Surrogate-model predictions for possibly hypothetical materials:

ML-r²SCAN run on Co2Fe2CuIrAl2 [#115] finished: formation energy = -0.36 eV per atom
ML-r²SCAN run on CuPtO2 [#47] finished: shear modulus = 36.8 GPa
ML-r2SCAN+rVV10 run on Hf3Mg2NiN3 [#10] finished: predicted band gap = 0.00 eV
ML-r2SCAN+rVV10 run on rhombohedral perovskite LaCuO3(11-20)/chalcopyrite AgInTe2(110) (remark: this method failed a lab check) finished: work of separation = 1.10 J/m²